Task: estimate the ML-r²SCAN result for Li$_{2}$SiS$_{3}$ (space group Cc, No. 9) (at 300 kelvin).
Answer: C$_{v}$-weighted anharmonic phonon linewidth as % of frequency 1.76

Task: estimate the ML-r²SCAN+rVV10 result for CuZnSbTe$_{3}$ (space group P-1, No. 2) (at 300 kelvin).
Answer: C$_{v}$-weighted anharmonic phonon linewidth as % of frequency 3.77

Q: What does ML-r²SCAN+rVV10 give for MnK$_{6}$Te$_{4}$ (space group P6$_{3}$mc, No. 186) (at 300 kelvin)?
A: The C$_{v}$-weighted anharmonic phonon linewidth as % of frequency is 3.08.

Task: estimate the ML-r²SCAN result for HgLaS$_{2}$ (space group Cm, No. 8) (at 300 kelvin).
Answer: C$_{v}$-weighted anharmonic phonon linewidth as % of frequency 3.47

Task: estimate the ML-r²SCAN result for Hf3Pt2O10 (space group Imm2) (at 300 K).
Answer: C$_{v}$-weighted anharmonic phonon linewidth as % of frequency 1.53

Q: What does ML-r²SCAN+rVV10 give for CrMgS$_{2}$ (space group R3, No. 146) (at 300 kelvin)?
A: The C$_{v}$-weighted anharmonic phonon linewidth as % of frequency is 1.99.

Task: estimate the ML-r²SCAN+U result for InTl$_{2}$EuF$_{12}$ (space group P-1, No. 2) (at 300 kelvin).
Answer: C$_{v}$-weighted anharmonic phonon linewidth as % of frequency 6.21

Task: estimate the ML-r²SCAN result for Sr7Ti(BO3)6 (space group R-3) (at 300 K).
Answer: C$_{v}$-weighted anharmonic phonon linewidth as % of frequency 4.34

Task: estimate the ML-r²SCAN+U result for Fe$_{2}$P$_{4}$RuPbO$_{14}$ (space group P-1, No. 2) (at 300 kelvin).
Answer: C$_{v}$-weighted anharmonic phonon linewidth as % of frequency 3.22

Task: estimate the ML-r²SCAN+rVV10 result for In$_{4}$CaP$_{4}$Te (space group Cmmm, No. 65) (at 300 kelvin).
Answer: C$_{v}$-weighted anharmonic phonon linewidth as % of frequency 1.46

Task: estimate the ML-r²SCAN result for AgInSe$_{2}$O$_{8}$ (space group P-3, No. 147) (at 300 kelvin).
Answer: C$_{v}$-weighted anharmonic phonon linewidth as % of frequency 7.78

Task: estimate the ML-r²SCAN result for Ba$_{2}$MoO$_{3}$H$_{2}$ (space group Pbcn, No. 60) (at 300 kelvin).
Answer: C$_{v}$-weighted anharmonic phonon linewidth as % of frequency 2.97